Approximate values: calculated results with some random noise added.

For Mg on Si's site next to P on Si's site in β-Si3N4 (P63/m), the pairing energy (Mg_Si (q = -2) + P_Si (q = -1) → (Mg_Si-P_Si) (q = -3), energy cost of separating the pair) at the approximate DFT (r2SCAN) level of theory is -0.43 eV.
Approximate DFT (r2SCAN) | a nearest-neighbor C_O–Si_Hf pair in orthorhombic HfO2 (No. 29) | lowest energy found relative to the nearest-neighbour configuration for defects 4.47 Å apart in charge state -2 | about 1.26 eV
The entry for the GaP/Si(001) heterojunction with N replacing an interfacial Si atom (1.69×10¹⁴ per cm²) (remark: another sort of site lies lower) records the approximate hybrid DFT (HSE06) energy change on moving the impurity from bulk silicon to the interface as -0.65 eV.
The approximate DFT (r2SCAN) (2+/+) defect level above the top of the valence band for a nearest-neighbor C_B–H_i pair in zinc-blende BN is about 0.94 eV.
According to approximate hybrid DFT (HSE06), the pairing energy (S_O (q = +2) + Ti_Ga (q = +1) → (S_O-Ti_Ga) (q = +3), energy cost of separating the pair) for a nearest-neighbor S_O–Ti_Ga pair in β-Ga2O3 equals -1.33 eV.
For a system consisting of a nearest-neighbor Ca_Hf–S_O pair in monoclinic HfO2, the approximate hybrid DFT (HSE06) metastable (3+/2+) defect level below the bottom of the conduction band is about 4.91 eV.
Note that the approximate DFT (r2SCAN) migration energy along [0 0 1] for Mg_i migration in α-quartz GeO2 (q=+2) is about 0.19 eV.
For a nearest-neighbor Ag_Zn–Cl_S pair in cubic ZnS, approximate hybrid DFT (HSE06) gives the pairing energy (neutral defects, energy cost of separating the pair) as 3.9 eV.
The approximate DFT (r2SCAN) value of the lowest energy found relative to the nearest-neighbour configuration for defects 3.61 Å apart in charge state +1 for Si on C's site next to vanadium (V, which isn't a vacancy) on Si's site in 4H-SiC (P63mc) is 1.3 eV.
Turning to C on O's site next to Ca on Ga's site in β-Ga2O3 (C2/m), the approximate hybrid DFT (HSE06) pairing energy (neutral defects, energy cost of separating the pair) amounts to about 1.7 eV.
The approximate r2SCAN with HSE06 band edges prediction for the n-type Schottky barrier height of Pd2Ga/Ge (110) (remark: this method failed its lab check) is about 0.55 eV.
The entry for S_As at the Al0.25Ga0.75As/GaAs(001) interface (0.78×10¹⁴ per cm²) records the approximate DFT (r2SCAN) segregation energy from bulk Al0.25Ga0.75As as 0.05 eV.
In approximate dielectric-dependent hybrid + spin-orbit coupling, the ΔEv (Y0.5Bi0.5InO3 relative to LaScO3) associated with the interface of YxBi1−xInO3 (x = 0.5) with LaScO3 on a (001) LaScO3 substrate is about 0.57 eV.
Approximate hybrid DFT (HSE06) predicts the pairing energy (Fermi energy at the conduction band edge, energy cost of separating the pair) for a nearest-neighbor Sc_Si–V_C pair in 4H-SiC (No. 186) to be about 1.77 eV.
For a nearest-neighbor Hf_Al–V_Al pair in AlN, we find the approximate PBE0 (2+/+) defect level above the top of the valence band to be about 0.6 eV.
According to approximate r2SCAN (Ansatz), the segregation energy per defect for a Σ5(310) grain boundary in Co with Si in hole 1 equals about -0.6 eV.
